These calculated values have been blurred a little, so none is exact.

Checked the approximate r2SCAN top of the highest hop in which the guest moves for Re migration by the vacancy mechanism in Pt (Fm-3m, fcc, on Pt's site, paired with a vacancy of Pt) and got about 2.70 eV.
Question: For a carbon–vacancy defect pair (CSi–VGe) in zinc-blende GeSi (alloy in an ordered configuration) (remark: C_Si–v_Ge(0) can rearrange into a lower defect; C_Si(0) can rearrange into a lower defect; v_Ge(0) can rearrange into a lower defect), what is the binding energy (positive if they attract) (between neutral defects) in approximate HSE06? Answer: 0.2 eV.
For reference, the approximate r2SCAN+rVV10 with HSE06 band edges conduction offset (film less substrate) for I41/a BaMoO4(001) on P63/mmc K3As(10-11) is about 0.29 eV.
Entry for diffusion of titanium-site ruthenium via titanium vacancies in hcp Ti (P6_3/mmc, #194): approximate r2SCAN solute-vacancy binding energy (positive if they attract) = 0.28 eV.
Question: For the interface between CaSn3 and SiGe(110) (remark: this method failed its lab check), what is the electron barrier in approximate r2SCAN with HSE06 band edges? Answer: 0.5 eV.
Applied to a sodium–vacancy defect pair (NaCa–VF) in fluorite CaF2, approximate PBE0 gives the transition level above valence band (+1/0) as 0.60 eV.
Q: What is the approximate r2SCAN+rVV10 with HSE06 band edges conduction offset (film less substrate) for the SiO2(101) [I-42d]/zircon-type ZrSiO4(110) heterojunction? A: about 0.64 eV.
In the case of a Σ19(331) grain boundary in Ir with substitutional F at the loose site, the segregation energy per defect from approximate r2SCAN is about -2.51 eV.
The valence offset (film less substrate) for the perovskite YScO3(100)/M'-GdTaO4(001) heterojunction (remark: 4f levels left out), according to approximate r2SCAN+rVV10 with HSE06 band edges, is 1.1 eV.
The approximate r2SCAN binding energy (positive if they attract) (C_Ge(0) + N_Ge(0) → C_Ge–N_Ge(0)) for C on Ge's site next to N on Ge's site in diamond-cubic Ge (Fd-3m) is about 0.33 eV.
In approximate HSE06, the metastable transition level below conduction band (-1/-2) associated with an yttrium–oxygen defect pair (Y_{La}–O_{i}) in hexagonal La2O3 is 3.5 eV.
The table lists the approximate HSE06 segregation energy (from the interior of Al0.25Ga0.75As) for interfacial B occupying Al or Ga lattice sites in the Al0.25Ga0.75As/GaAs(001) heterostructure (1.56×10¹⁴/cm²) as about -0.01 eV.
In the case of Sc on Hf's site next to interstitial H in monoclinic HfO2 (P21/c), the transition level above valence band (0/-2) from approximate r2SCAN is 3.4 eV.
Our approximate HSE06 estimate of the metastable transition level below conduction band (-2/-3) for Hf vacancy in HfO2 (Pca21) (remark: v_Hf can rearrange into a lower defect) is 3.99 eV.
Within the approximate r2SCAN+rVV10 with HSE06 band edges approximation, the hole barrier for cubic LaB6(111) on monoclinic InGa3N4(010) [wurtzite (11-20)] (remark: this method failed a lab check: a barrier's change between two metals on one substrate) takes the value 2.57 eV.
With approximate HSE06 + spin-orbit coupling, the shift of the electron barrier for an amorphous Ti0.50Si0.50 contact on Si (sample 11) with In in place of the Si atom at site 1 in the film (adjacent to 6 Ti and 2 Si) is about 0.07 eV.
Note that the approximate HSE06 + spin-orbit coupling segregation energy from the bulk for B for Ge in the film (site 4, with 4 Ti and 3 Si as neighbours) at a contact of amorphous Ti0.33(Si,Ge)0.67 on Si0.5Ge0.5, sample 2 is about -0.62 eV.
Density functional theory with approximate r2SCAN puts the lowest energy found relative to the nearest pair (charge -1, 4.77 Å apart) for a barium–fluorine defect pair (BaHf–FO) in m-HfO2 at about 0.35 eV.
